Calculated results with some random noise added

compound  case  theory  remark  binding energy (positive if they attract) (between neutral defects) [eV]
B4 zinc(II) oxide  Li_Zn-N_O  approximate HSE06 hybrid DFT  a level of Li_Zn(0) may be missing; Li_Zn probably holds its hole too weakly here  0.87